A fitted model's guesses for materials that may not exist

formula	method	remark	static dielectric constant
amorphous Zr82Hf10Ti8 oxide	ML-DFT (r2SCAN)	a learned potential made the glass	23.9
amorphous K₂O-SiO₂-B₂O₃-MgO (molar ratio 26.1:33.8:14.8:25.4)	ML-DFT (r2SCAN)	a learned potential made the glass	6.36
amorphous Hf₀.₆₃Si₀.₃₇O₀.₅₅N₀.₉₇	ML-DFT (r2SCAN)	a learned potential made the glass	18.1
amorphous Te₅₈Ag₄₂	ML-DFT (r2SCAN)	a learned potential made the glass	29.2
amorphous Sb24As6Se53Te17	ML-DFT (r2SCAN)	a learned potential made the glass	26.8
amorphous Nb72Mg28 oxide	ML-DFT (r2SCAN)	a learned potential made the glass	20.0
amorphous CaO-HfO₂-MgO (molar ratio 66:21:13)	ML-DFT (r2SCAN)	a learned potential made the glass	14.6
amorphous S₄₃Ga₄₁Sn₁₆	ML-DFT (r2SCAN)	a learned potential made the glass	19.0
amorphous Ga₂O₃-ZnO-In₂O₃-SiO₂ (molar ratio 28.1:49.3:8.9:13.7)	ML-DFT (r2SCAN)	a learned potential made the glass	11.6
amorphous Al₀.₆₄Ti₀.₂₁Ba₀.₁₅O₁.₂₅N₀.₁₉	ML-DFT (r2SCAN)	a learned potential made the glass	12.0
amorphous SiO₂-Al₂O₃-Bi₂O₃ (molar ratio 80.2:15.6:4.2)	ML-DFT (r2SCAN)	a learned potential made the glass	5.22
amorphous Sc₂O₃-doped SiO₂ (7 mol% Sc₂O₃)	ML-DFT (r2SCAN)	a learned potential made the glass	4.69
amorphous Te₄₄Si₂₉Se₂₇	ML-DFT (r2SCAN)	a learned potential made the glass	9.0
amorphous HfO₂-SrO (molar ratio 54:46)	ML-DFT (r2SCAN)	a learned potential made the glass	15.2
amorphous In72Co23Ga5 oxide	ML-DFT (r2SCAN)	a learned potential made the glass	15.8
amorphous Zr34Ga32Ni22Si12 oxide	ML-DFT (r2SCAN)	a learned potential made the glass	14.4
amorphous B₂O₃-La₂O₃-SiO₂ (molar ratio 41.5:28:30.5)	ML-DFT (r2SCAN)	a learned potential made the glass	10.7
amorphous Ge22Se36Te42	ML-DFT (r2SCAN)	a learned potential made the glass	15.4
amorphous Te₄₄Ge₃₃Si₂₃	ML-DFT (r2SCAN)	a learned potential made the glass	19.0
amorphous Hf72Zr17Ta11 oxide	ML-DFT (r2SCAN)	a learned potential made the glass	20.2
amorphous B79As21 oxide	ML-DFT (r2SCAN)	a learned potential made the glass	4.31
amorphous Si78Mg22 oxide	ML-DFT (r2SCAN)	a learned potential made the glass	4.96
amorphous SiO₂-Y₂O₃-Al₂O₃ (molar ratio 73.4:18.4:8.2)	ML-DFT (r2SCAN)	a learned potential made the glass	8.0
amorphous Ge₀.₇₄Hf₀.₂₆O₀.₄₆N₁.₀₃	ML-DFT (r2SCAN)	a learned potential made the glass	14.5